Machine-learning estimates for real and hypothetical materials (not simulated directly).

With ML-r2SCAN with hybrid band edges, we obtain for amorphous Zr0.6Tb0.4O1.8 on GaN (remark: a learned potential made the glass; this method failed a lab check; 4f levels left out) an electron barrier of 1.44 eV.
With ML-r2SCAN on a learned potential's paths, we obtain for migration of the radium interstitial in hexagonal MgO₉Ra₃Ta₂ (space group No. 194) (ion charge: 2, path: the easiest) a migration barrier of 0.80 eV.
Calculations on OsP₂(010) [Pnnm]/BAs(111)A [F4̄3m], lattice match 2 with ML-r2SCAN+rVV10 with HSE06 band edges yield a valence offset (film less substrate) of -0.72 eV.
Calculations on RbTl4I2F3 (space group P1) with ML-r2SCAN+rVV10 yield a hole mass of 1.33 m_e.
With ML-HSE06, we obtain for the (101̄) triclinic Co₁₂O₃₅Sr₁₈ surface (space group No. 1) (from the bulk band edges) an ionization energy of 4.30 eV.
With ML-HSE06 with spin–orbit coupling, we obtain for the junction between InAs and AlAs₁₋ₓPₓ (x = 0.375) on a (001) InP substrate (remark: this method failed a lab check) a hole barrier from the first layer into the second of 0.60 eV.
Calculations on the (110) monoclinic Ca₂O₄ surface (space group No. 12) with ML-r²SCAN yield an ionization energy of 4.65 eV.
With ML-r2SCAN on a learned potential's paths, we obtain for migration of the oxygen interstitial in monoclinic C₃O₂Sc₆ (space group No. 12) (path: the easiest) a migration barrier of 1.89 eV.
With an ML model of a learned potential, we obtain for non-crystalline S₄₉Sb₃₁Al₁₀Ge₁₀ a density of 3.97 g/cm³.
Calculations on monoclinic BrCl₅K₆ (space group No. 12) with ML-r2SCAN+rVV10 yield a hole mass of 4.8 m_e.
With ML-HSE06 with spin-orbit coupling where it matters, over all directions, we obtain for Mn3SnBi2O11 (space group P21) an electron effective mass of 1.15 electron masses.
Calculations on RaLaCuO2(BO3) (space group P4bm) with ML-r²SCAN yield a formation energy of -2.70 eV per atom.
With ML-r²SCAN, we obtain for orthorhombic CaGaLaS₄ (space group No. 74) a bulk modulus of 62 GPa.
Calculations on Al on O's site in Al2SiO5 (space group P-3m1) with ML-DD-RSH-CAM (remark: further charges may be stable) yield a transition level above valence band (+1/0) of 6.36 eV.
With ML-r²SCAN, we obtain for Ag₃In/Si(111) an interface energy of 0.71 J/m².
Calculations on the junction between Al₀.₉₃₇₅Ga₀.₀₆₂₅As₀.₈₇₅P₀.₁₂₅ and InP on a (001) Al₀.₀₆₂₅Ga₀.₉₃₇₅As₀.₄₃₇₅P₀.₅₆₂₅ substrate with ML-HSE06 with spin–orbit coupling (remark: this method failed a lab check) yield a hole barrier from the first layer into the second of -0.27 eV.
With ML-HSE06, we obtain for BaInIO6 (space group P312) an estimated band gap of 4.14 eV.
With ML-HSE06, we obtain for monoclinic (CrO)₂F₄·3H₂O (space group No. 15) an estimated band gap of 3.42 eV.
With ML-r²SCAN, we obtain for the (310) surface of Nb3Ge (space group Pm-3n) a surface energy of 2.13 J/m².
With ML-r2SCAN+rVV10 with HSE06 band edges, we obtain for Cu₃Au(111) bonded to β-gallia-structured Ga₂O₃(010) an electron barrier of 1.43 eV.
Calculations on hexagonal Bi₃CoZr₅ (space group No. 193) with ML-r²SCAN yield a bulk modulus of 108 GPa.
Calculations on the junction between InₓGa₁₋ₓAs (x = 0.25) and ZnS₁₋ₓSeₓ (x = 0.9375) on a (001) InP substrate with ML-HSE06 with spin–orbit coupling (remark: this method failed a lab check) yield an electron barrier from the first layer into the second of 0.52 eV.
With ML-r2SCAN+rVV10 with HSE06 band edges, we obtain for Ta(110) bonded to ScN(001) an electron barrier of -0.46 eV.
Calculations on cubic HgIn₂Se₄ (mercury indium selenide) (space group No. 227) with ML-HSE06 yield an electronic permittivity of 9.0.
With ML-r2SCAN+rVV10 with HSE06 band edges, we obtain for P4/nmm TaMoN(001) on P-3m1 Ba5Ta4O15(0001) (remark: this method failed a lab check) an electron barrier of 0.21 eV.
Calculations on the junction between Al₀.₆₈₇₅Ga₀.₃₁₂₅As₀.₃₇₅P₀.₆₂₅ and In₀.₀₆₂₅Ga₀.₉₃₇₅As₀.₆₈₇₅Sb₀.₃₁₂₅ on a (001) InP substrate with ML-HSE06 with spin–orbit coupling (remark: this method failed a lab check) yield an electron barrier from the first layer into the second of -0.14 eV.
Calculations on Re(0001)/GaS monolayer with ML-r2SCAN+rVV10 yield a unrelaxed work of separation of 1.08 J/m².
With ML-r2SCAN with HSE06's shift, we obtain for amorphous Al56La33Ba11 oxide (remark: a learned potential made the glass; this method failed a lab check) an estimated Tauc gap of 5.65 eV.
Calculations on ScIr2 on Si(110) with ML-r2SCAN with HSE06 band edges (remark: this method failed a lab check) yield an electron barrier of 0.54 eV.
Calculations on the (321) cubic AgSr surface (space group No. 221) with ML-r2SCAN+rVV10 yield a surface energy of 0.67 J/m².
With ML-HSE06, we obtain for orthorhombic FrHgNaSe₂ (space group No. 67) an estimated band gap of 2.81 eV.
Calculations on the point defect Al_Sn in monoclinic Ba₅SnTe₆ (space group No. 12) with ML-r2SCAN+rVV10 with HSE06 band edges (remark: further charges may be stable) yield a transition level above valence band (0/-1) of 1.50 eV.